Output of a DFT surrogate for materials that may not exist (not calculations).

ML-PBEsol+U run on VWTeO6 (P42nm) (remark: without LO-TO splitting) finished: highest zone-center phonon frequency = 841 cm⁻¹
an ML model of a dielectric-dependent hybrid with spin–orbit coupling run on Ba0.5Sr0.5HfO3/YInO3 on Sr0.5Pb0.5SnO3(001) (remark: this method failed a lab check) finished: hole barrier from the first layer into the second = -0.62 eV
ML-DFT-r2SCAN run on (010)-oriented FeLuMnNi6 surface (Imm2, no. 44) finished: surface energy = 2.17 J/m²
an ML model of a dielectric-dependent hybrid with spin–orbit coupling run on KSbO3/Ba0.5Pb0.5TiO3 on AgNbO3(001) (remark: this method failed a lab check) finished: hole barrier from the first layer into the second = -1.38 eV
ML-r2SCAN+U run on (110)-oriented CNiO6Te surface (P42nm, no. 102) finished: ionization potential = 7.39 eV
ML-HSE06 on a learned potential's paths run on B3Sc2 (P2/m, no. 10), Sc diffusion via vacancies, ion charge: 2, path: the easiest finished: migration barrier = 2.04 eV
ML-DFT-HSE06 run on FLaO (P4/nmm, no. 129), native La interstitial (La_i) (remark: further charges may be stable) finished: transition level above valence band (0/-1) = 5.42 eV
ML-DFT-r2SCAN run on ordered Ba0.5Sr0.5Y2Be2 (Amm2, no. 38) finished: plasma frequency = 2.01 eV
ML-r2SCAN with HSE06 band edges run on LaNi3 on GaAs(001) (remark: this method failed a lab check) finished: electron barrier = 0.28 eV
ML-r2SCAN+rVV10 run on MoPd3Sb4Sc2 (P-4m2, no. 115) finished: formation energy = -0.51 eV per atom
ML-r2SCAN+rVV10 with HSE06 band edges run on NbS3 (P-1, no. 2), substitutional P on the S site (P_S), Δμ at the growth limit of lowest defect ΔHf (remark: further charges may be stable) finished: formation energy with Fermi level in mid gap = 1.16 eV
ML-r2SCAN+rVV10 run on amorphous Zr48C52 (at.%, density 2.531 g/cm³) (remark: a learned potential made the glass) finished: Young's modulus = 200 GPa